# Surrogate-model predictions for known or invented materials

We ran ML-r2SCAN with hybrid band edges on amorphous Ta0.7Sc0.3O2.2 on a Ge7Sn substrate (remark: a learned potential made the glass; this method failed a lab check) and found that its conduction band offset (Ta0.7Sc0.3O2.2 minus Ge7Sn) is 2.3 eV.
We ran ML-r2SCAN on a learned potential's paths on interstitial Ga (Ga_i) diffusion in AlGa7NiRh7 (#6) (path: the easiest) and found that its migration barrier is 0.5 eV.
We ran ML-GGA-PBEsol on HfCr2B6 (Cmmm) and found that its formation energy per atom is -0.6 eV per atom.
When Ti3Ta4Ag19Te2(0 0 1) (#115) is calculated with ML-RPBE, the RPBE-calculated sulfur adsorption energy ΔE_S* is 0.0 eV.